Machine-learning estimates, not calculations

At the estimated HSE level, the tellurium–manganese complex (Te_O–Mnᵢ) in rutile TiO₂ shows a binding energy ((Te_O–Mnᵢ)²⁺ formed from Te_O⁰ + Mnᵢ²⁺, positive means attraction) of 0.27 eV.
At the ML-HSE level, interstitial K next to interstitial Ni in 3C-SiC (F-43m) shows a binding energy ((Kᵢ–Niᵢ)¹⁺ formed from Kᵢ¹⁺ + Niᵢ⁰, positive means attraction) of 0.24 eV.
According to surrogate HSE, the lithium–manganese complex (Liᵢ–Mnᵢ) in magnesium oxide (MgO) (No. 225) (remark: shallow levels aren't counted) has a (3+/2+) triple donor level above the valence band of 2.67 eV.
At the surrogate HSE level, the fluorine–tin complex (FO–SnAl) in α-Al₂O₃ shows a binding energy (Fermi level at the valence band maximum, positive means attraction) of -0.59 eV.